Wherever a method is named below, the value is a machine-learned estimate of what it would give, not a calculation or measurement. Some random noise has been added.

Note on substitutional S next to a vacant lattice site in Ge (remark: all defects neutral): pair binding energy with ML-estimated HSE06 is 2.21 eV.
ML-estimated HSE06 predicts the binding energy (cost of moving the two defects far apart, all species neutral) for Si (Fd-3m) with substitutional Ge sitting right next to the Ag interstitial to be 0.0 eV.
The short answer is that the ML-estimated HSE06 binding energy (drop in energy from two distant neutral defects to one neutral pair) for Be at a site normally held by Si and an interstitial Cr atom on neighbouring sites in SiGe, ordered as zinc blende (the real alloy is random) is 1.9 eV.
The ML-estimated HSE06 functional places the binding energy (neutral pair relative to its separate neutral parts, positive if bound) for a single Ru interstitial immediately neighbouring a single Zr interstitial in Si at 1.0 eV.
